Task: estimate the ML-GW (G0W0@r²SCAN) result for CuH25C32N4Cl2O5 in Cmcm.
Answer: predicted band gap 3.14 eV